Crystal  Symmetry  Functional  Shear modulus [GPa]
Na2Al7O2N6F  I-4m2  ML-DFT (r2SCAN)  79
Ba3AsPSe4S4  P1, No. 1  ML-DFT (r2SCAN)  11.8